Estimated by a model fitted to DFT

estimated r²SCAN+rVV10 run on Pm-3m HoTl(111) on P63/mmc Be(0001) finished: ideal work of separation = 2.18 J m-2
estimated r²SCAN+rVV10 run on P-6m2 MoC(11-20) on Cc Cu2GeS3(010) (remark: this method failed a lab check: work of separation) finished: ideal work of separation = 2.69 J m-2
estimated r²SCAN+rVV10 run on HfC(100) [Fm-3m] on TbN(100) [Fm-3m] (remark: this method failed a lab check: work of separation) finished: ideal work of separation = 1.38 J m-2
estimated r²SCAN+rVV10 run on I41/amd WB(112) on Fm-3m Ir2P(100) finished: ideal work of separation = 5.38 J m-2
estimated r²SCAN+rVV10 run on Al(100) [Fm-3m] on Sc2C(0001) [P-3m1] finished: ideal work of separation = 2.87 J m-2
estimated r²SCAN+rVV10 run on P4/mbm V3B2(201) on F-43m TiCoSb(110) (remark: this method failed a lab check: work of separation) finished: ideal work of separation = 3.95 J m-2
estimated r²SCAN+rVV10 run on Ta2B(211) [I4/mcm] on MoP2(021) [Cmc21] finished: ideal work of separation = 3.7 J m-2
estimated r²SCAN+rVV10 run on Sb(0001) coating on TiSi-terminated Mn5Si3-type Ti5Si3(10−11) (remark: this method has passed no lab check, and failed one on pairs that react) finished: ideal work of separation = 1.55 J m-2
estimated r²SCAN+rVV10 run on CaO2H2(0001) [P-3m1] on SrCl2(111) [Fm-3m] finished: ideal work of separation = 0.22 J m-2
estimated r²SCAN+rVV10 run on Fm-3m YN(100) on C2/c BiVO4(010) finished: ideal work of separation = 1.41 J m-2
estimated r²SCAN+rVV10 run on NbIr3(100) [Pm-3m] on NiSi(001) [Pnma] finished: ideal work of separation = 4.63 J m-2
estimated r²SCAN+rVV10 run on YB12(110) [Fm-3m] on BaSb2O6(10-11) [P-31m] (remark: this method failed a lab check: work of separation) finished: ideal work of separation = 2.53 J m-2
estimated r²SCAN+rVV10 run on CoPt(100) [P4/mmm] on SrTl(111) [Pm-3m] finished: ideal work of separation = 2.73 J m-2
estimated r²SCAN+rVV10 run on Cd(10-10) [P63/mmc] on BaSb2O6(11-20) [P-31m] (remark: this method failed a lab check: work of separation) finished: ideal work of separation = 1.12 J m-2
estimated r²SCAN+rVV10 run on P63/mmc Ti3AlC2(0001) on I-42d CuGaSe2(110) (remark: this method failed a lab check: work of separation) finished: ideal work of separation = 2.95 J m-2
estimated r²SCAN+rVV10 run on CaSe(100) [Fm-3m] on Ca2PI(10-14) [R-3m] finished: ideal work of separation = 0.35 J m-2
estimated r²SCAN+rVV10 run on Fm-3m TiC(100) on I41md TaAs(101) finished: ideal work of separation = 2.17 J m-2
estimated r²SCAN+rVV10 run on Ta5Si3(211) [I4/mcm] on Al(100) [Fm-3m] finished: ideal work of separation = 3.13 J m-2
estimated r²SCAN+rVV10 run on Im-3m Li(110) on Fm-3m Na2Se(110) (remark: this method failed a lab check: work of separation) finished: ideal work of separation = 0.73 J m-2
estimated r²SCAN+rVV10 run on Ti(0001) [P63/mmc] on Fe4N(111) [Pm-3m] finished: ideal work of separation = 5.19 J m-2
estimated r²SCAN+rVV10 run on Sr3SnO(110) [Pm-3m] on Nb5N6(10-10) [P63/mcm] finished: ideal work of separation = 1.77 J m-2
estimated r²SCAN+rVV10 run on P213 RhSi(110) on Fm-3m K2Se(111) (remark: this method failed a lab check: work of separation) finished: ideal work of separation = 0.59 J m-2
estimated r²SCAN+rVV10 run on Fm-3m Au(110) on Ibam Ba2ZnSb2(010) (remark: this method failed a lab check: work of separation) finished: ideal work of separation = 1.52 J m-2
estimated r²SCAN+rVV10 run on ZrS3(001) [P21/m] on B(11-20) [R-3m] finished: ideal work of separation = 1.86 J m-2
estimated r²SCAN+rVV10 run on BaTiO3(110) [P4mm] on LaOF(001) [P4/nmm] finished: ideal work of separation = 1.65 J m-2
estimated r²SCAN+rVV10 run on Cr2AlC(10-10) [P63/mmc] on NdS(100) [Fm-3m] finished: ideal work of separation = 1.2 J m-2
estimated r²SCAN+rVV10 run on Mo2B(101) [I4/mcm] on Ta3AlC2(0001) [P63/mmc] finished: ideal work of separation = 5.48 J m-2
estimated r²SCAN+rVV10 run on InBi(001) [P4/nmm] on BAs(110) [F-43m] (remark: this method failed a lab check: work of separation) finished: ideal work of separation = 0.79 J m-2
estimated r²SCAN+rVV10 run on WTe2(001) [Pmn21] on NbAu2(10-10) [P6/mmm] finished: ideal work of separation = 1.65 J m-2
estimated r²SCAN+rVV10 run on Ru(0001) coating on C40-type TaSi2(11−21) (remark: this method has passed no lab check, and failed one on pairs that react) finished: ideal work of separation = 5.17 J m-2
estimated r²SCAN+rVV10 run on Pt2Si(100) [I4/mmm] on Rb2HgO2(001) [I4/mmm] (remark: this method failed a lab check: work of separation) finished: ideal work of separation = 0.43 J m-2
estimated r²SCAN+rVV10 run on P63/mmc Cr2AlC(0001) on Fddd TiSi2(111) finished: ideal work of separation = 4.19 J m-2